Calculated results with some random noise added

monoclinic HfO2, titanium replacing a hafnium atom paired with the oxygen vacancy by approximate HSE06 → +2/+1 charge-state transition energy above the VBM 3.42 eV